formula & theory & remark & n-type SBH [eV] \\
\hline
MgRh/Si(001) Schottky junction, with N segregation & ML-r²SCAN with HSE06 band edges & this method failed a lab check & 0.60 \\
NbCrN/InGaAs₂(110) Schottky junction & ML-r²SCAN with HSE06 band edges & this method failed a lab check & -0.16 \\